Note: every value here is a machine-learned estimate of the named method's result; none was calculated or measured. Some random noise has been added.

Here the association energy for neutral pair from neutral constituents (positive means attraction) for a complex of germanium-site phosphorus and an interstitial tungsten atom (P_Ge–Wᵢ) in tetragonal germania is given by ML-HSE06 as 1.11 eV.
Density functional theory with ML-HSE06 puts the binding energy (positive if they attract) (between neutral defects) for the Te_C–H_C center in 4H-silicon carbide at 3.5 eV.
The E<sub>b</sub> (neutral defects, energy released on pairing) for a nearest-neighbor Si<sub>As</sub>–Au<sub>i</sub> pair in B3 aluminum arsenide, according to ML-HSE06, is 0.9 eV.
The pairing energy (energy cost of separating the pair) for neutral defects obtained with ML-HSE06 for a palladium–copper defect pair (Pd_i–Cu_Mg) in magnesium monoxide is 5.47 eV.
Question: For S on O's site next to Ti on Zr's site in monoclinic ZrO2 (P21/c), what is the association energy for neutral defects (energy cost of separating the pair) in ML-HSE06? Answer: 1.19 eV.
